{"compound": "Rh13FeAl6Sc12", "space_group": "Amm2", "method": "ML-r2SCAN, quasi-harmonic to first order", "mean linear thermal expansion at 300 K by r2SCAN [10⁻⁶/K]": 9.3}
{"compound": "SnBe2Se4", "space_group": "Pbam", "method": "ML-r2SCAN+rVV10, quasi-harmonic to first order", "mean linear thermal expansion at 300 K by r2SCAN [10⁻⁶/K]": 11.4}
{"compound": "Ag4SO4W", "space_group": "Cm", "method": "ML-DFT-r2SCAN", "mean linear thermal expansion at 300 K [ppm/K]": 11.6}
{"compound": "ZnSi8Ni7", "space_group": "R-3", "method": "ML-r2SCAN, quasi-harmonic to first order", "mean linear thermal expansion at 300 K by r2SCAN [10⁻⁶/K]": 9.9}
{"compound": "MnTi7Gd16O40", "space_group": "P2", "method": "ML-DFT-r2SCAN", "mean linear thermal expansion at 300 K [ppm/K]": 7.5}
{"compound": "Ni2CoAs4", "space_group": "C2/m", "method": "ML-DFT-r2SCAN", "mean linear thermal expansion at 300 K [ppm/K]": 11.8}
{"compound": "LiMn2Ge", "space_group": "Fm-3m", "method": "ML-r2SCAN, quasi-harmonic to first order", "mean linear thermal expansion at 300 K by r2SCAN [10⁻⁶/K]": 21.0}
{"compound": "YFe2Ni9", "space_group": "P4", "method": "ML-r2SCAN, quasi-harmonic to first order", "mean linear thermal expansion at 300 K by r2SCAN [10⁻⁶/K]": 11.1}
{"compound": "CuRh", "space_group": "R-3m", "method": "ML-r2SCAN, quasi-harmonic to first order", "mean linear thermal expansion at 300 K by r2SCAN [10⁻⁶/K]": 10.9}
{"compound": "CaTi4O9", "space_group": "P21212", "method": "ML-DFT-r2SCAN", "mean linear thermal expansion at 300 K [ppm/K]": 7.4}
{"compound": "Pb3MoK6C6O21", "space_group": "Pna21", "method": "ML-r2SCAN, quasi-harmonic to first order", "mean linear thermal expansion at 300 K by r2SCAN [10⁻⁶/K]": 20.5}
{"compound": "VBa2O4", "space_group": "P-4n2", "method": "ML-DFT-r2SCAN", "mean linear thermal expansion at 300 K [ppm/K]": 13.3}
{"compound": "Sc3HTe2", "space_group": "P-3m1", "method": "ML-r2SCAN+rVV10, quasi-harmonic to first order", "mean linear thermal expansion at 300 K by r2SCAN [10⁻⁶/K]": 14.0}
{"compound": "half-Heusler GaLiSi", "method": "ML-r2SCAN, quasi-harmonic to first order", "mean linear thermal expansion at 300 K by r2SCAN [10⁻⁶/K]": 14.3}
{"compound": "Os2Ni3Co", "space_group": "P4332", "method": "ML-r2SCAN, quasi-harmonic to first order", "mean linear thermal expansion at 300 K by r2SCAN [10⁻⁶/K]": 8.4}
{"compound": "MnRh", "space_group": "P213", "method": "ML-DFT-r2SCAN", "mean linear thermal expansion at 300 K [ppm/K]": 11.3}